Output of a DFT surrogate for materials that may not exist:

1. trigonal lanthanum oxytelluride (space group P-3m1, #164), (0001) face, from the bulk band edges: ML-DFT (r2SCAN) ionization potential 3.85 eV
2. monoclinic SbAgHf$_2$O$_6$ (space group C2/c, #15): ML-r2SCAN and HSE06 ε$_s$ 18.2